Task: estimate the ML-r²SCAN+rVV10 result for bilayer AcAgP2S6 (remark: this method failed a lab check).
Answer: work of separation 0.26 J/m²

Task: estimate the ML-r²SCAN+rVV10 result for a two-layer P₂AgS₄ slab (remark: this method failed a lab check).
Answer: work of separation 0.25 J/m²

Q: What does ML-r²SCAN+rVV10 give for a two-layer WS₂ slab (remark: this method failed a lab check)?
A: The work of separation is 0.34 J/m².

Task: estimate the ML-r²SCAN+rVV10 result for a two-layer PtAg₂Cl₆ slab (remark: this method failed a lab check).
Answer: work of separation 0.24 J/m²

Q: What does ML-r²SCAN+rVV10 give for a two-layer GaGeSe slab (remark: this method failed a lab check)?
A: The work of separation is 0.25 J/m².

Q: What does ML-r²SCAN+rVV10 give for a two-layer Mo₆AgTe₆ slab (remark: this method failed a lab check)?
A: The work of separation is 0.35 J/m².

Q: What does ML-r²SCAN+rVV10 give for a two-layer Nb₂CSe₂ slab (remark: this method failed a lab check)?
A: The work of separation is 0.39 J/m².

Task: estimate the ML-r²SCAN+rVV10 result for a two-layer AgAlP₂Se₆ slab (remark: this method failed a lab check).
Answer: work of separation 0.26 J/m²

Q: What does ML-r²SCAN+rVV10 give for a two-layer CuInP₂Se₆ slab (remark: this method failed a lab check)?
A: The work of separation is 0.28 J/m².

Task: estimate the ML-r²SCAN+rVV10 result for bilayer MnTeS3 (remark: this method failed a lab check).
Answer: work of separation 0.34 J/m²

Q: What does ML-r²SCAN+rVV10 give for a two-layer RhTeCl slab (remark: this method failed a lab check)?
A: The work of separation is 0.29 J/m².

Task: estimate the ML-r²SCAN+rVV10 result for bilayer TiSiTe (remark: this method failed a lab check).
Answer: work of separation 0.46 J/m²